Task: estimate the ML-r2SCAN+rVV10 with HSE06 band edges result for P63mc Ru7B3(0001) on R-3m Bi2Te2Se(0001) (remark: this method failed a lab check).
Answer: n-type SBH -0.62 eV

Task: estimate the ML-HSE06 result for In on Cd's site in Cu2CdSiTe2Se2 in Fmm2 (remark: further charges may be stable).
Answer: (0/1-) thermodynamic transition level above the valence band edge 1.09 eV

Task: estimate the ML-r²SCAN result for the (001) surface of CaLuPt6Ag2Ru2 in Amm2.
Answer: r²SCAN adsorption energy of H -0.57 eV

Q: What does ML-r²SCAN give for monoclinic InHg₃Li₆ in P2₁/m, #11?
A: The bulk modulus K is 32.4 GPa.